Neural-network predictions.

Sc2In3V in Cmmm; ML-r2SCAN; maximum ρλ over the transport axes 54 ×10⁻¹⁶ Ω m²
Fe2SbTe3 in Pm; ML-r2SCAN; maximum ρλ over the transport axes 113 ×10⁻¹⁶ Ω m²
LaPd2Ga4Si in P4/nmm; ML-r2SCAN; maximum ρλ over the transport axes 33.4 ×10⁻¹⁶ Ω m²
CaPdIn2 in Cmcm; ML-r2SCAN; maximum ρλ over the transport axes 18.8 ×10⁻¹⁶ Ω m²
Nb8V3N12 in P-31m; ML-r2SCAN; maximum ρλ over the transport axes 47.0 ×10⁻¹⁶ Ω m²
Ta3TiCo4Ge4 in Pnma; ML-r2SCAN; maximum ρλ over the transport axes 46.5 ×10⁻¹⁶ Ω m²
Pr4FeAsP6Ir8 in P4mm; ML-r2SCAN; maximum ρλ over the transport axes 64 ×10⁻¹⁶ Ω m²
Al3In2Sn3 in Cmcm; ML-r2SCAN; maximum ρλ over the transport axes 14.9 ×10⁻¹⁶ Ω m²
Ca7Y12Mg4AlPd14Au2 in P-1; ML-r2SCAN; maximum ρλ over the transport axes 33.3 ×10⁻¹⁶ Ω m²
Ag5As4Sn in P-1; ML-r2SCAN; maximum ρλ over the transport axes 37.6 ×10⁻¹⁶ Ω m²
Ir6Bi5Ga in Immm; ML-r2SCAN; maximum ρλ over the transport axes 23.0 ×10⁻¹⁶ Ω m²
Sc3AlNi in R-3; ML-r2SCAN; maximum ρλ over the transport axes 35.9 ×10⁻¹⁶ Ω m²
La3Rh3Cu in Cmcm; ML-r2SCAN; maximum ρλ over the transport axes 31.6 ×10⁻¹⁶ Ω m²
Pd4Pt3Ag in C2/m; ML-r2SCAN; maximum ρλ over the transport axes 12.0 ×10⁻¹⁶ Ω m²
Mg4Au3Mn in Pmm2; ML-r2SCAN; maximum ρλ over the transport axes 20.2 ×10⁻¹⁶ Ω m²
Sr3Ga2Cu6Pd3 in Pm; ML-r2SCAN; maximum ρλ over the transport axes 28.5 ×10⁻¹⁶ Ω m²
Cs14K7Mn3Cr7S32 in Fddd; ML-r2SCAN+rVV10; maximum ρλ over the transport axes 566 ×10⁻¹⁶ Ω m²
Ca5Yb5As3N2Cl5 in R-3m; ML-r2SCAN+rVV10; maximum ρλ over the transport axes 407 ×10⁻¹⁶ Ω m²
Sc4Ni2RhBr in R-3m; ML-r2SCAN; maximum ρλ over the transport axes 19.4 ×10⁻¹⁶ Ω m²
Mn2RhCu4 in Cmmm; ML-r2SCAN; maximum ρλ over the transport axes 22.3 ×10⁻¹⁶ Ω m²
CrIr5 in Cm; ML-r2SCAN; maximum ρλ over the transport axes 13.1 ×10⁻¹⁶ Ω m²
CeFe2Ge2 in I4/mmm; ML-r2SCAN; maximum ρλ over the transport axes 33.3 ×10⁻¹⁶ Ω m²
Tc2V3 in I4/mmm; ML-r2SCAN; maximum ρλ over the transport axes 13.8 ×10⁻¹⁶ Ω m²
CaHf3As4 in Cmce; ML-r2SCAN; maximum ρλ over the transport axes 41.7 ×10⁻¹⁶ Ω m²